Predictions of a model fitted to DFT for known or invented materials.

formula  space group  system  theory  remark  result
Mg0.1875Cd0.0625Zn0.75O–GaN heterointerface on a (0001) AlN substrate  -  -  ML-HSE06 + spin-orbit coupling  this method failed a lab check  hole barrier from the first layer into the second layer -0.02 eV
Ba2NbO3N  Pnma  (111) surface  ML-RPBE  -  RPBE ΔE_ads(*H) -0.06 eV
CaAs2O6  C2/c  -  ML-r2SCAN  -  κ_L (avg., isotopically pure, 300 K, r2SCAN-BTE) 2.07 W/mK
AgNbO3–KNb0.75Ta0.25O3 heterointerface on a (001) Sr0.5Pb0.5Zr0.5Sn0.5O3 substrate  -  -  an ML model of a dielectric-dependent hybrid + spin-orbit coupling  this method failed a lab check  hole barrier from the first layer into the second layer 0.50 eV
triclinic C12H18N8O2  P-1  (-111) surface  ML-r2SCAN+rVV10  -  surface formation energy 0.18 J/m^2
triclinic Al4FeW5O19  P-1  -  ML-HSE06  -  estimated band gap 1.28 eV
MgCdHg2Te4  P312  (2-1-12) surface  ML-r2SCAN+rVV10  -  surface formation energy 0.31 J/m^2
monoclinic CuAlTeS  Cc  -  ML-r2SCAN and r2SCAN+rVV10  -  ε(0) 9.3
CuAl(001) on Ta2C(10-10)  -  -  ML-r2SCAN+rVV10  this method failed a lab check  W_sep 4.46 J/m^2
a-Y0.7Hf0.3ON0.43/monolayer MoSe2 interface  -  -  ML-r2SCAN with hybrid band edges  a learned potential made the glass; this method failed a lab check  conduction band offset (CBO, the insulator relative to the semiconductor) 2.50 eV
melt-quenched amorphous La–Zr–Hf–O (23.5 at.% La, 11.9 at.% Zr, 1.9 at.% Hf and 62.8 at.% O)  -  -  ML-r2SCAN with HSE06's shift  a learned potential made the glass; this method failed a lab check  estimated Tauc gap 5.17 eV
hexagonal Ba2Cd2Ga2SnO8  P63  (10-10) surface  ML-r2SCAN  -  IP 4.60 eV
Y2CoGe2  C2/m  -  ML-HSE06  -  estimated band gap 0.00 eV
hexagonal La10Sc5TlZn6Sb2  P63/mmc  -  ML-r2SCAN  -  Drude plasma frequency 1.49 eV
triclinic LiPO3NH3  P1  -  ML-r2SCAN  without LO-TO splitting  highest phonon wavenumber at q = 0 (without LO–TO splitting) 3450 1/cm
monoclinic Sr3LaWN5  P21/m  -  ML-r2SCAN  -  electronic dielectric permittivity ε_el (r2SCAN meta-GGA) 5.51
Hf(0001) deposited on Y2Si2O7(110)  -  -  ML-r2SCAN+rVV10 with HSE06 band edges  -  electron Schottky barrier 1.61 eV
melt-quenched amorphous Si–P–Ba–O (29.57 at.% Si, 2.66 at.% P, 1 at.% Ba and 66.78 at.% O)  -  -  ML-r2SCAN with HSE06's shift  a learned potential made the glass; this method failed a lab check  estimated Tauc gap 7.51 eV
hexagonal V3Ni12Al  P-6m2  -  ML-r2SCAN  -  Drude plasma frequency 2.02 eV
tetragonal MgScAlInNi  I41/amd  -  ML-r2SCAN  -  B_0 84 GPa
monoclinic Ti4H14Li2O12P4  C2/c  -  ML-HSE06  -  estimated band gap 4.01 eV
V3Pt deposited on 4H-SiC(0001)  -  -  ML-r2SCAN with HSE06 band edges  this method failed a lab check  electron Schottky barrier 1.06 eV
triclinic KCrP2SeS6  P1  -  ML-r2SCAN+rVV10  -  modulus of elasticity in shear 12.1 GPa
a-Al2O3 with a crystalline AgCd metal gate  -  -  ML-r2SCAN  a learned potential made the glass; this method failed a lab check  eWF 4.18 eV
a-Al2O3 with a Zr3Be metal gate  -  -  ML-r2SCAN  a learned potential made the glass; this method failed a lab check  eWF 3.67 eV
Mo(111)/KN3(101) interface  -  -  ML-r2SCAN+rVV10 with HSE06 band edges  this method failed a lab check  electron Schottky barrier 2.27 eV
AlAs(110) on CaS(100), coincidence cell 2  -  -  ML-r2SCAN+rVV10  this method failed a lab check  W_sep 0.36 J/m^2
cubic Sc17Ge12B2  Fd-3m  -  ML-PBEsol  -  electron-phonon resistivity at 300 K 187 μΩ·cm
NbTiN  Pmn21  (021) surface  ML-r2SCAN  -  surface formation energy 2.63 J/m^2
double perovskite Sr2ZnMoO6  I4/m  terbium-for-strontium substitution  ML-r2SCAN with HSE06 band edges  further charges may be stable; 4f levels left out  (+/0) charge transition level above the VBM 3.04 eV
amorphous Ge23Si33Se44  -  -  ML-r2SCAN+D3  a learned potential made the glass  ΔE_form -0.15 eV atom⁻¹
tetragonal Rb2Pu3Tl4Pb3S12  P4/n  -  ML-HSE06  -  estimated band gap 0.84 eV